ML-r²SCAN+rVV10 gives F-43m CdTe(110) on P2/c GdTaO4(001) (remark: this method failed a lab check) a W_sep of 0.40 J m-2.